Ca4InGe10Ir in F-43m was studied in ML-r2SCAN, where its predicted bandgap energy equals 0.0 eV.
Within ML-r2SCAN+U and HSE06, Ca8Fe5SiNi2O18 in R3m is found to have a static dielectric constant ε0 of 17.